Machine-learning estimates, not calculations

When a Pnma LaGaO₃ (110)/R3̄ La₄Ti₃O₁₂ (0001) stack is calculated with ML-predicted r²SCAN+rVV10, the work of interfacial separation is 1.49 J m⁻².
We ran ML-predicted r²SCAN+rVV10 on a Cmcm VB (001)/I4₁/amd NbBO₄ (100) stack (remark: this method failed a lab check: work of separation) and found that its work of interfacial separation is 2.22 J m⁻².
When a Fm3̄m Pd (110)/P2₁3 PdGa (110) stack is calculated with ML-predicted r²SCAN+rVV10, the work of interfacial separation is 4.22 J m⁻².
We ran ML-predicted r²SCAN+rVV10 on an I4̄2d AgGaS₂ (101)/I4/mmm SnF₄ (001) stack and found that its work of interfacial separation is 0.24 J m⁻².
When a Pnma Ni₂Ge (001)/Pnma Ni₂Si (001) stack is calculated with ML-predicted r²SCAN+rVV10, the work of interfacial separation is 5.06 J m⁻².
We ran ML-predicted r²SCAN+rVV10 on a P2₁3 FeSi (110)/I4̄2d ZnGeP₂ (110) stack and found that its work of interfacial separation is 2.11 J m⁻².
When Sr (111) on a Zr-terminated 211 MAX-type Zr₂SnC (0001) substrate is calculated with ML-predicted r²SCAN+rVV10 (remark: this method has passed no lab check, and failed one on pairs that react), the work of separation (WoS) is 1.64 J m⁻².
When R-3m RbNdS2(0001) on I41/amd YVO4(100) is calculated with ML-predicted r²SCAN+rVV10, the work of interfacial separation is 0.34 J m⁻².
When Pt (001) on a BN (110) (zinc blende type) substrate is calculated with ML-predicted r²SCAN+rVV10 (remark: this method failed its lab check), the work of separation (WoS) is 1.84 J m⁻².
When a Fd3̄m C (110)/Fd3̄m Ge (110) stack is calculated with ML-predicted r²SCAN+rVV10, the work of interfacial separation is 3.72 J m⁻².
When a Fm3̄m Rh (111)/P6₂22 TaGe₂ (101̄1) stack is calculated with ML-predicted r²SCAN+rVV10, the work of interfacial separation is 4.14 J m⁻².
When Ag (111) on a CrB-type NbB (010) substrate is calculated with ML-predicted r²SCAN+rVV10 (remark: this method has passed no lab check, and failed one on pairs that react), the work of separation (WoS) is 2.85 J m⁻².